Surrogate-model predictions

When an extra Cu atom between lattice sites as a nearest neighbour of one F atom in place of a host O atom in θ-Al2O3 (space group C2/m) is calculated with ML-estimated HSE06, the fixed-charge binding energy (q = +2) is -0.4 eV.